ML estimates.

[ML-r²SCAN] Au₃Ba₂Si₄Sb (space group P4̄m2): ω_p = 3.96 eV
[ML-r2SCAN+rVV10] ordered YTe₀.₇₅Se₀.₂₅ (space group R3̄m): ω_p = 3.50 eV
[ML-r2SCAN+rVV10] Sr₂BaAs₆ (space group Cmmm): ω_p = 3.52 eV
[ML-r2SCAN, from the Fermi surface] Ca₃Si₁₀Ir₂Au₁₂ (space group Cmmm): mean free-carrier plasma frequency ω_pl = 3.74 eV
[ML-r²SCAN] CaYPd5Si2 (space group P4/mmm): ω_p = 3.94 eV
[ML-r²SCAN] AlGa3Ge4Pt8 (space group Amm2): ω_p = 4.68 eV
[ML-r2SCAN+rVV10, from the Fermi surface] Mg₇Ta₆ (space group R3̄m): mean free-carrier plasma frequency ω_pl = 2.61 eV
[ML-r²SCAN] AlTi₅TaCa₂S₈ (space group P3̄m1): ω_p = 2.28 eV
[ML-r²SCAN] RhNi₃Ra₂Sb₄ (space group C2/m): ω_p = 3.28 eV
[ML-r²SCAN] CeRuGe5 (space group P4/mmm): ω_p = 2.84 eV
[ML-r²SCAN] HfNb2Mo2As2 (space group Immm): ω_p = 3.97 eV
[ML-r2SCAN, from the Fermi surface] PtGa₂N (space group R3̄m): mean free-carrier plasma frequency ω_pl = 5.86 eV